Estimates for ideal, clean interfaces

crystal & theory & remark & ideal work of separation [J/m^2] \\
\hline
InTe(100) deposited on AlF$_3$(01-12) & surrogate r2SCAN+rVV10 & this method failed a lab check: work of separation & 0.2 \\